Rough figures, taken from calculations and perturbed at random

compound; symmetry; system; method; remark; result
monoclinic ZrO2; P21/c; Cl_O-La_Zr complex; approximate HSE06; -; E_B (neutral) 4.99 eV
wurtzite GaN; -; Ca on Ga's site next to interstitial F; approximate HSE06; "Ca_Ga–F_i can rearrange into a lower defect; F_i can rearrange into a lower defect"; Fermi-level-dependent binding energy at mid-gap 0.13 eV
monoclinic HfO2; -; complex of substitutional La on the Hf sublattice and Nb in place of one Hf atom; approximate HSE06; -; binding energy associated with La_Hf(-1) + Nb_Hf(-1) → La_Hf–Nb_Hf(-2) -0.3 eV
β-Ga2O3; C2/m; Zn on the Ga sublattice as a nearest neighbour of the N_O substitutional defect; approximate HSE06; -; fixed-charge binding energy for N_O(+4) + Zn_Ga(-1) → N_O–Zn_Ga(+3) 1.9 eV